Formula	Symmetry	Functional	Froehlich coupling parameter of the electron polaron
monoclinic O₃₂Sn₇Sr₁₆Te	No. 10	ML-r²SCAN	2.62